* BaSr3Nb2TeO12 [P2], at 300 K: ML-r2SCAN+U tunnelling contribution as a percentage of thermal conductivity 33
* Ti₈Si₁₆O₄₇S [P1, No. 1], at 300 K: ML-r2SCAN meta-GGA tunnelling contribution as a percentage of thermal conductivity 20
* Ba₄Ta₂WO₁₂ [R3m, No. 160], at 300 K: ML-r2SCAN meta-GGA tunnelling contribution as a percentage of thermal conductivity 17
* BaSrBeAs₂ [Cmc2₁, No. 36], at 300 K: ML-r2SCAN+rVV10 tunnelling contribution as a percentage of thermal conductivity 4